Surrogate-model predictions

| crystal | functional | remark | result |
|---|---|---|---|
| cubic HoTl (111)/antifluorite Mg$_{2}$Si (111) | surrogate r2SCAN+rVV10 | this method failed a lab check: work of separation | work of separation (WoS) 1.4 J m⁻² |
| rhombohedral Y$_{2}$C (10-14)/anti-ThCr2Si2-type Gd$_{2}$BiO$_{2}$ (103) | surrogate r2SCAN+rVV10 | - | work of separation (WoS) 1.9 J m⁻² |
| Ir (111)/MoC (10−11) stack | surrogate r2SCAN+rVV10 | this method has passed no lab check, and failed one on pairs that react | interfacial cleavage energy 4.5 J m⁻² |
| cubic GaP (111)B/rhombohedral Bi$_{2}$GeTe$_{4}$ (0001) | surrogate r2SCAN+rVV10 | - | work of separation (WoS) 0.4 J m⁻² |
| Cu$_{3}$Au (111)/Mo-terminated Mo$_{3}$Si (001) stack | surrogate r2SCAN+rVV10 | this method has passed no lab check, and failed one on pairs that react | interfacial cleavage energy 3.3 J m⁻² |
| body-centered tetragonal In (101)/hexagonal Hf$_{2}$S (0001) | surrogate r2SCAN+rVV10 | - | work of separation (WoS) 3 J m⁻² |
| Al (111)/baddeleyite-structured ZrO$_{2}$ (111) stack | surrogate r2SCAN+rVV10 | this method failed a lab check: a work of adhesion's change between two substrates | interfacial cleavage energy 1.1 J m⁻² |
| rhombohedral RbPrSe$_{2}$ (0001)/orthorhombic AlTaO$_{4}$ (001) | surrogate r2SCAN+rVV10 | - | work of separation (WoS) 0.4 J m⁻² |
| hexagonal Ta$_{2}$GaC (0001)/hexagonal Ho (0001) | surrogate r2SCAN+rVV10 | - | work of separation (WoS) 3.7 J m⁻² |
| Pm-3n Nb3Pt(100) on Fm-3m Cu(111) | surrogate r2SCAN+rVV10 | - | work of separation (WoS) 3.8 J m⁻² |
| Pm-3m BaNbO3(100) on P6222 TaGe2(10-10) | surrogate r2SCAN+rVV10 | - | work of separation (WoS) 2 J m⁻² |
| hexagonal Nb$_{5}$N$_{6}$ (0001)/kagome CoSn (0001) | surrogate r2SCAN+rVV10 | - | work of separation (WoS) 3 J m⁻² |